Surrogate-model predictions

* 4H-SiC, pair made of a Si vacancy and substitutional Zn on the C site (V(Si)–Zn(C)): surrogate HSE binding energy (positive if they attract) (Fermi level at mid-gap) 3.64 eV
* alpha-BeO, pair made of substitutional Y on the Be site and substitutional Mg on the Be site (Y(Be)–Mg(Be)): ML-HSE binding energy (positive if they attract) (Mg_Be(0) + Y_Be(-1) → Mg_Be–Y_Be(-1)) 1.08 eV